Estimated by a model fitted to DFT

m-HfO₂, Sr-Na pair (Sr_Hf–Naᵢ); ML-HSE06 hybrid DFT (remark: shallow levels aren't counted); (2+/+) level relative to the valence band maximum: 0.33 eV